Compound, Functional, Interface energy E_int [J/m^2]
AlSb(110) with a MgEr overlayer, ML-DFT-r2SCAN, -0.65
CdS(0001) with a HfSi₂ overlayer, ML-DFT-r2SCAN, -0.77
ZnO(000-1) with a Pt₂Ge overlayer, ML-DFT-r2SCAN, 1.10
AlGaAs₂(110) with a ScPt overlayer, ML-DFT-r2SCAN, 0.37